Compound, Symmetry, Case, Theory, Remark, Result
monolayer PtSe2 on Tl(0001), -, -, ML-r²SCAN+rVV10, -, unrelaxed work of separation W_sep 0.59 J/m^2
CsGeC9, #180, -, ML-r²SCAN+rVV10, -, bulk modulus B 83 GPa
amorphous Co69Cr18Zr13, -, -, ML-DFT (r2SCAN), a learned potential made the glass; the modulus is about 15% above a fully relaxed glass's, Young's modulus 134 GPa
Co3Bi on amorphous SiO2, -, -, ML-DFT (r2SCAN), a learned potential made the glass, unrelaxed work of separation 0.04 J/m^2
Pd2Pt5Bi, #141, -, ML-DFT (r2SCAN), -, average linear thermal expansion coefficient at 300 K 11.6 ppm/K
Sc4InTe3, #139, -, ML-r²SCAN+rVV10, -, formation energy from the elements -1.12 eV per atom
Sc(0001)/NaTaO3(001) interface, -, -, ML-r²SCAN+rVV10 with HSE06 band edges, -, n-type barrier height -0.04 eV
Cu4CoTa3O12, #146, -, ML-r²SCAN+U and HSE06, -, static dielectric constant ε0 44.4
Na2MnU3O11, R-3c, -, ML-r²SCAN+U, -, effective mass (holes) 4.1 mₑ
Cs2RbNa2ReO6, P1, -, ML-DFT (r2SCAN), -, estimated bandgap 2.82 eV
Ga12Bi2Te9Pb, I4/mmm, (101) surface, ML-r²SCAN+rVV10, -, E_vac − EF 4.48 eV
hexagonal MgTe(11-20) with a tetragonal CaHI(001) overlayer, -, -, ML-r²SCAN+rVV10 with HSE06 band edges, -, valence band offset Ev(film) − Ev(substrate) -0.79 eV
(11-20)-oriented Y3Zr2Si surface, #164, -, ML-DFT (r2SCAN), -, E_vac − EF 3.28 eV
(001)-oriented MgInAlS4 surface, #10, -, ML-r²SCAN+rVV10, -, ionisation energy 6.69 eV
As2Te3, #12, C dopant on an As site, ML-DD-RSH-CAM, further charges may be stable, E(+1/0) - E_VBM 0.16 eV
In0.875Al0.125P/Cd0.125Mg0.875Se on GaAs(001), -, -, ML-HSE06+SOC, this method failed a lab check, conduction band offset Ec(second layer) − Ec(first layer) 0.27 eV
RbS3, #11, -, ML-r²SCAN+D4, -, "average lattice thermal conductivity κL at 300 K without isotope scattering (Boltzmann transport equation, r2SCAN) 0.62 W/(m K)"
AlB2-type YbSi2, -, -, ML-DFT (r2SCAN), -, estimated bandgap 0.00 eV
Sr2Cd3GeP4, #36, -, ML-DFT (r2SCAN), -, effective mass (holes) 0.56 mₑ
β-Al1.5Ga0.5O3/β-Al1.25In0.25Ga0.5O3 on β-Al0.5In0.25Ga1.25O3(010), -, -, an ML model of a dielectric-dependent hybrid+SOC, this method failed a lab check, conduction band offset Ec(second layer) − Ec(first layer) -0.71 eV
Ni2Si on 6H-SiC(0001), -, -, ML-DFT (r2SCAN), -, interfacial energy per unit area (γ_int) 1.93 J/m^2
cubic BaMoO3(111) deposited on hexagonal ZrTe(11-20), -, -, ML-r²SCAN+rVV10, this method failed a lab check, work of separation 2.19 J/m^2
amorphous SiO2/HfO2 interface modified by an oxide layer of 75 at.% Ba and 25 at.% Ra on a cation basis, -, -, ML-DFT (r2SCAN), a learned potential made the glass; this method failed a lab check; the HfO2 is largely crystalline, ΔVT -1.321 V
a-Ga0.16Ge0.3Se0.54, -, -, ML-r²SCAN with HSE06's shift, a learned potential made the glass; this method failed a lab check, estimated Tauc gap 1.13 eV
Ba2CoF6, P21/c, "(100) surface, from the bulk band edges", ML-r²SCAN+U, -, ionisation energy 5.26 eV
PtAg5Fe2, #166, -, ML-DFT (r2SCAN), -, formation energy from the elements 0.07 eV per atom
a-In0.43Pb0.29Ga0.28O1.355, -, -, ML-DFT (r2SCAN), a learned potential made the glass, static relative permittivity 16.8
(101)-oriented YAsS surface, #62, -, ML-DFT (r2SCAN), -, E_surf 0.74 J/m^2
CaZnCoSn3S6, Pnma, -, ML-r²SCAN and r²SCAN+rVV10, -, high-frequency dielectric constant ε∞ 10.0
Ga5P3Se3, #25, "Pt interstitial defect, in the growth that favours it most", ML-r²SCAN with HSE06 band edges, further charges may be stable, formation energy ΔEf with the Fermi level at the center of the bandgap 2.20 eV
amorphous Fe78Si16Mo4B2, -, -, ML-DFT (r2SCAN), a learned potential made the glass, formation energy per atom (E_form) 0.01 eV per atom
Hf6AgAs9Au8, #215, -, ML-DFT (r2SCAN), -, estimated bandgap 0.22 eV